Values estimated by a neural network for materials that may not exist

| Formula | Space group | Theory | Estimated band gap [eV] |
|---|---|---|---|
| NiN2O2F4 | C2/m | ML-r²SCAN+rVV10 | 0.7 |